Learned estimates of DFT results for known or invented materials:

We ran ML-DFT-r2SCAN on AgGaW₂O₈ in P2/c, #13 (at 300 K) and found that its lattice thermal conductivity κ_pure of isotopically pure material is 2.4 W m-1 K-1.